ML estimates for known or invented materials.

ML-r²SCAN+rVV10 predicts that single-layer MoSe2 contacted by TaN(100) has a work of separation without relaxation of 1.36 J/m². ML-r²SCAN+rVV10 predicts that single-layer InSe contacted by Re(0001) has a work of separation without relaxation of 2.33 J/m². an ML model of a learned potential gives amorphous gallium-arsenic-tellurium (13 at.% Ga, 8 at.% As and 79 at.% Te) a volumetric mass density of 5.53 g/cm³. ML-DFT-r2SCAN gives LaTiSbO6 (space group R3m) an estimated Eg of 3.33 eV. ML-DFT-r2SCAN predicts that potassium lanthanum fluoride (KLaF4) (space group I41/amd) has an estimated Eg of 7.38 eV. ML-HSE06 + SOC gives the GaAsSb (75% Sb)/In0.6875Al0.125Ga0.1875As0.3125P0.6875 heterojunction on a (001) GaAs substrate (remark: this method failed a lab check) a valence band offset Ev(first layer) − Ev(second layer) of 1.13 eV. ML-DFT-HSE06 gives NaAg5BeTe4 (space group R3m) an estimated Eg of 0.81 eV. ML-r²SCAN+rVV10, quasi-harmonic to first order gives SnTeS (space group P21/c) a r²SCAN orientation-averaged coefficient of linear thermal expansion at 300 K of 17.2 10⁻⁶/K. ML-DFT-r2SCAN predicts that HfO2 covered by SnZr (remark: a learned potential made the glass; this method failed a lab check) has a Φm,eff of 3.67 eV. an ML model of the study of a defect (r²SCAN, against HSE06's band edges) predicts that H_i in ScWN3 (space group R3c) (remark: further charges may be stable) has a ΔHf of the defect at EF = E_VBM + Eg/2 in its most favorable growth limit of 0.06 eV. ML-DFT-HSE06 gives SrCaSi (space group F-43m) an estimated Eg of 1.14 eV. ML-r²SCAN+rVV10 predicts that Ba14Sr3ZrNiS20 (space group P21/m) has an estimated Eg of 1.05 eV. ML-r²SCAN+U gives Na3Ni(HfO3)(PO4) (space group P21/m) (remark: without LO-TO splitting) a highest phonon wavenumber at q = 0 (without LO–TO splitting) of 1085 1/cm. ML-DFT-r2SCAN gives Tl2Li2BaF7 (space group I4/mmm) a ΔHf of -2.91 eV/atom. ML-r²SCAN+rVV10 gives CuBeGaSe3 (space group Cm) an estimated Eg of 1.08 eV. ML-r²SCAN+U gives La2CdMnO6(01-12) surface (space group R3) a surface formation energy of 1.13 J/m². ML-DFT-r2SCAN gives Mg3Be3Hg2Te8 (space group Imm2) (temperature: 300) a r2SCAN-BTE orientationally averaged lattice thermal conductivity at 300 K in the isotopically pure limit of 2.38 W/mK. ML-DFT-HSE06 predicts that Fr3NpF6 (space group C2/m) has a clamped-ion dielectric permittivity ε(∞) of 2.33. ML-DFT-r2SCAN predicts that amorphous Cu70Si16B9Hf5 oxide (remark: a learned potential made the glass) has an εs of 10.5. ML-DFT-r2SCAN predicts that Y in hcp Co at 500 K has a grain boundary segregation free energy of -1.38 eV. ML-DFT-r2SCAN predicts that LaAg2Zn4 (space group I4/mmm) has an estimated Eg of 0.00 eV. ML-DFT-HSE06 predicts that MgTi3Zr2O6 (space group C2/m) has an estimated Eg of 0.00 eV. ML-DFT-r2SCAN predicts that CrP7O16 (space group P1) has a bulk modulus K of 24.1 GPa. ML-DFT-r2SCAN gives Ag7PbIr8Hf8S32 (space group Fmm2) a bulk modulus K of 89 GPa. ML-r²SCAN, quasi-harmonic to first order gives Co2TiIn (space group Fm-3m) a r²SCAN orientation-averaged coefficient of linear thermal expansion at 300 K of 10.6 10⁻⁶/K. ML-r²SCAN with HSE06 band edges predicts that Zn on In's site in Sc4In2O9 (space group P-3c1) (in the growth that favours it most) (remark: further charges may be stable) has a midgap formation energy of 0.28 eV. ML-DFT-r2SCAN predicts that SiO2 covered by Zr3Sn (remark: a learned potential made the glass; this method failed a lab check) has a Φm,eff of 3.95 eV. ML-DFT-r2SCAN predicts that an IrSi/H-terminated diamond(001) stack has an interfacial energy of 2.07 J/m². ML-DFT-r2SCAN gives a neutral O vacancy in BaSrBiSbO6 (space group P-1) (O-rich) a defect formation energy of 3.61 eV. ML-DFT-HSE06 gives Gd2SnCl2 (space group P-3m1) an estimated Eg of 0.19 eV. ML-r²SCAN with hybrid band edges predicts that the Si0.9Ta0.1O1.25N0.53/4H-SiC interface (remark: a learned potential made the glass; this method failed a lab check) has a ΔEc (insulator relative to the semiconductor) of 1.87 eV. ML-RPBE gives Rb4Nb4O13(111) surface (space group F-43m) a chlorine adsorption energy calculated with the RPBE functional of -0.29 eV.